Approximate values from a learned model (not simulated directly).

According to ML-HSE06, tetragonal La2MnRu4Sb3 (P-4m2) has an estimated E_gap of 0.00 eV.
According to ML-HSE06, monoclinic Ni3Al4O9 (C2/m) has an estimated E_gap of 4.70 eV.